{"compound": "WMoSe4 (tungsten molybdenum selenide)", "space_group": "#187", "system": "Bi_Mo", "method": "ML-r2SCAN+rVV10 with HSE06 band edges", "remark": "further charges may be stable", "transition level ε(+1/0) measured from the VBM [eV]": 0.1}